Formula & Space group & System & Functional & Result \\
\hline
intermetallic Ti2Hg & P63/mmc & (0001) surface & ML-DFT-r2SCAN & E_vac − EF 3.7 eV \\
AuTa3Si4 & P21/m & neutral Ta vacancy, Ta-rich & ML-DFT-r2SCAN & defect formation energy 1.9 eV \\
Mg4MnRh5 & P4/mmm & - & ML-DFT-r2SCAN & E_form -0.5 eV atom⁻¹ \\
intermetallic Y6AlCo6Ag & P63/mcm & (11-22) surface & an ML model of the study of adsorption in HSE06+D4 (starting from r2SCAN's structures) & N adsorption energy (HSE06+D4) -2.2 eV \\